Calculated results with some random noise added

monoclinic HfO2 (P21/c), Sr on Hf's site next to Ta on Hf's site / approximate HSE06 / E_bind (positive means attraction) for (Sr_Hf-Ta_Hf)^3- formed from Sr_Hf^2- + Ta_Hf^- -0.23 eV
corundum (Al2O3), Cu interstitial next to a Ga-for-Al substitution / approximate HSE06 / E_bind (positive means attraction) for (Ga_Al-Cu_i)^+ formed from Ga_Al^0 + Cu_i^+ 0.28 eV